{"compound": "Cd2Si2SbAs3", "space_group": "C2", "method": "ML-DFT-r2SCAN", "estimated direct gap Eg^dir [eV]": 0.80}
{"compound": "Tl2SnI4", "space_group": "Cmmm", "method": "ML-r2SCAN+rVV10", "estimated direct gap Eg^dir [eV]": 2.05}